Every entry in this file is a machine-learned estimate of what the listed functional would return, not a calculated or measured result. Some random noise has been added.

In the case of a tellurium–copper defect pair (Te_O–Cu_In) in bixbyite indium(III) oxide, the pair binding energy for neutral defects (energy cost of separating the pair) from surrogate HSE06 hybrid DFT is about 2.2 eV.
Modelling Pd2Si(10-11) coated with Bi(0001), with sulfur at 2.3 atoms per nm² at the boundary (remark: not checked against measurements) with surrogate r2SCAN meta-GGA, one finds that the impurity-modified work of separation is 0.4 J/m2.
Using surrogate r2SCAN meta-GGA, we find that the minimum segregation energy (interface minus semiconductor interior, at the most favourable site) for carbon at an interstitial site at the interface that Ge(100) forms with CaSi (remark: an idealized interface) is -1.5 eV.
Density functional theory with surrogate HSE06 hybrid DFT puts the binding energy (positive if they attract) (between neutral defects) for the V_Al-Ba_La complex in rhombohedral lanthanum aluminium oxide at -1.1 eV.
For reference, the surrogate r2SCAN meta-GGA segregation energy per dopant atom for the copper interstitial at the buried interface of TaV2-covered Si(110) (remark: an idealized interface) is -2.6 eV.
Q: What is the surrogate HSE06 hybrid DFT binding energy (positive if they attract) (between neutral defects) for a Hf_i-La_Si pair in Si-I? A: 2.8 eV.
At the surrogate HSE06 hybrid DFT level, the pair binding energy (> 0 is attractive) for neutral pair from neutral constituents for Ta_Si–Y_Ge in zinc blende Si0.5Ge0.5 (an ordered alloy) is 3.76 eV.
In the case of Rh(001) bonded to polar orthorhombic hafnia-structured HfO2(100) with 3.0 atoms/nm² of chlorine in between (remark: not checked against measurements), the impurity-modified work of separation from surrogate r2SCAN meta-GGA is 0.3 J/m2.
With exchange and correlation described by surrogate r2SCAN meta-GGA, the relaxed work of separation for Au(111) on Ta3N5(011) with zirconium at a dose of 4.5e14 cm^-2 between them (remark: not checked against measurements) is 1.6 J/m2.
